# Learned estimates of DFT results for possibly hypothetical materials (not first-principles results)

Crystal; Space group; Case; Theory; Remark; Result
NaTbSe2; R-3m; -; ML-r2SCAN+rVV10; -; m_e* 0.48 m₀
InAlAs2(001) contacted by YIn3; -; -; ML-r2SCAN with HSE06 band edges; this method failed a lab check; electron Schottky barrier 0.20 eV
BaSc2Te4; Pnma; substitutional La on the Ba site; ML-r2SCAN+rVV10 with HSE06 band edges; further charges may be stable; (1+/0) defect level above the top of the valence band 1.06 eV
BaLaPaCu3Ni4O12; C2/c; -; ML-DFT-HSE06; -; predicted VBM–CBM gap 2.71 eV
GaSb0.4375As0.5625/Zn0.4375Cd0.3125Mg0.25S0.375Se0.625 heterojunction on InP(001); -; -; ML-HSE06 + SOC; this method failed a lab check; conduction-band edge of the second layer above that of the first layer 0.03 eV
1L-MoSi2N4 contacted by Ga(010); -; -; ML-r2SCAN+rVV10; -; unrelaxed W_sep 0.25 J/m2
bismuth trifluoride; Pnma; -; ML-r2SCAN+rVV10; -; m_e* 1.54 m₀
iridium; P63/mmc; isolated Co solute atom; ML-DFT-r2SCAN; -; ΔH_sol (elemental solute reference) 0.01 eV
MoGa6Al7Sb6As7K; R3; -; ML-r2SCAN+rVV10; -; incompressibility 57 GPa
Ga0.3125Al0.6875Sb/AlSb0.875As0.125 heterojunction on Al0.375Ga0.625Sb(001); -; -; ML-HSE06 + SOC; this method failed a lab check; valence-band edge of the first layer above that of the second layer 0.20 eV
Zr5Si3B; P63/mcm; boron–silicon anti-site defect pair, charge: 0; ML-DFT-r2SCAN; -; formation energy of a close antisite pair 2.09 eV
TiV deposited on a-SiO2; -; -; ML-DFT-r2SCAN; "a learned potential made the glass; this method failed a lab check"; effective work function of the metal on the dielectric 3.77 eV
stack of two ScOCl monolayers; -; -; ML-r2SCAN+rVV10; this method failed a lab check; ideal work of separation 0.209 J/m2
Sr3W2O9; C2/c; substitutional Nb on the W site; ML-DD-RSH-CAM; further charges may be stable; (0/1-) defect level above the top of the valence band 1.87 eV
amorphous Ti68Sb26La6 oxynitride with 11% N; -; -; ML-DFT-r2SCAN; a learned potential made the glass; energy of formation -2.41 eV per atom
P4/mmm TiAlN2(001) [rock salt (100)] on Pnma SrZnO2(001); -; -; ML-r2SCAN+rVV10; this method failed a lab check; work of separation W_sep 2.10 J/m2
Y3Al2Sn3Au4; Imm2; -; ML-DFT-r2SCAN; -; bare plasma frequency ω_pl 3.10 eV
cubic YNiBi(100) with a cubic LaMg3(100) overlayer; -; -; ML-r2SCAN+rVV10; this method failed a lab check; work of separation W_sep 1.95 J/m2
BP(001) contacted by HfC; -; -; ML-DFT-r2SCAN; -; areal energy density of the interface 1.47 J/m2
CuZn(110) on a B2O3(01−11) substrate; -; -; ML-r2SCAN+rVV10 with HSE06 band edges; -; electron Schottky barrier 3.25 eV
LaInSe3; Cmcm; La on In's site; ML-DD-RSH-CAM; further charges may be stable; (1+/0) defect level above the top of the valence band 0.06 eV
Ge0.96875Si0.03125/Ge0.125Si0.875 heterojunction on Ge(001); -; -; ML-HSE06 + SOC; this method failed a lab check; conduction-band edge of the second layer above that of the first layer -0.69 eV
C22H18S2N2O8; C2/m; -; ML-r2SCAN+rVV10; -; m_e* 5.8 m₀
SrB4O6F2; P-1; (001) surface, from the bulk band edges; ML-DFT-HSE06; -; ionization potential 8.74 eV
Ag(001) on a PbO(001) substrate; -; -; ML-r2SCAN+rVV10; this method failed a lab check; work of separation W_sep 0.57 J/m2
LiCuPSe4; I4/mcm; -; ML-DFT-r2SCAN; -; ΔE_f -0.39 eV per atom
31.6In2O3-44.7ZnO-23.7SnO2 glass (mol%); -; -; ML-DFT-r2SCAN; a learned potential made the glass; static relative permittivity 15.3
Na5H29I2O24; P-1; -; ML-DFT-HSE06; -; predicted VBM–CBM gap 4.23 eV
87ZnO-7.3Ga2O3-5.6Al2O3 glass (mol%); -; -; ML-DFT-r2SCAN; a learned potential made the glass; static relative permittivity 11.6
1L-SnS contacted by In(001); -; -; ML-r2SCAN+rVV10; -; unrelaxed W_sep 0.47 J/m2
Au(111) on a ZnF2(100) substrate; -; -; ML-r2SCAN+rVV10 with HSE06 band edges; -; electron Schottky barrier 1.29 eV
K6B12As11; C2; -; ML-r2SCAN and r2SCAN+rVV10; -; static dielectric constant κ 7.6